Cs3K5Tl2Sb10O20 (space group P21/c) by ML-DFT-r2SCAN → electron band mass 1.39 m0
ordered Ga₀.₅Al₁.₅Se₃ (space group P1) by ML-r²SCAN+rVV10 → ΔH_f -0.92 eV per atom
Ti₆Ni₇Mg₁₆ intermetallic (space group Fm-3m) by ML-DFT-r2SCAN → intrinsic resistivity at 300 K 80 μΩ·cm
PdBi₂ intermetallic (space group C2/m) by ML-DFT-r2SCAN → intrinsic resistivity at 300 K 34.5 μΩ·cm
4H-SiC–amorphous Lu₀.₈Si₀.₂O₁.₆ interface by ML-r²SCAN with hybrid band edges (remark: a learned potential made the glass; this method failed a lab check) → electron injection barrier 0.71 eV
1L-PbI₂/PdBi₂ by ML-r²SCAN+rVV10 with HSE06 band edges (remark: this method failed a lab check) → barrier height Φ_Bn -0.31 eV
Mo₄Hf₂C₅ (molybdenum hafnium carbide) (space group C2/m) by ML-r²SCAN, quasi-harmonic to first order → mean linear thermal expansion coefficient at 300 K from r2SCAN 5.6 10⁻⁶/K
PdSb2 on Si(110) by ML-DFT-r2SCAN → γ_int 0.72 J m⁻²
ordered YGaSn₁.₅Ge₁.₅Pb₃S₁₂(001) (space group Pmc2₁) by ML-r²SCAN+rVV10 → surface energy γ 0.44 J m⁻²
Zr2Ta2C3 (space group C2/m) by ML-DFT-PBEsol → elastic shear modulus 148 GPa
cubic La₂O₃(110) with a MnPt(110) overlayer by ML-r²SCAN+rVV10 (remark: this method failed a lab check) → work of separation W_sep 1.51 J m⁻²
SnNb2O6 (space group C2/c), C on O's site by ML-r²SCAN with HSE06 band edges (remark: further charges may be stable) → donor level (+1/0) above E_v 1.08 eV
BaNb4CrO14 (space group I41/a) by ML-DFT-HSE06 → high-frequency dielectric constant 4.63
RuOS (space group P2₁/c) by ML-DFT-HSE06 → predicted electronic band gap 1.29 eV
ZrSr on amorphous ZrO2 by ML-DFT-r2SCAN (remark: a learned potential made the glass; this method failed a lab check) → Φ_m,eff 3.56 eV
β-Lu₂O₃/β-Al₁.₂₅Ga₀.₇₅O₃ interface grown on β-Ga₂O₃(010) by an ML model of a dielectric-dependent hybrid with spin–orbit coupling (remark: this method failed a lab check) → conduction-band edge of β-Al₁.₂₅Ga₀.₇₅O₃ above that of β-Lu₂O₃ -0.35 eV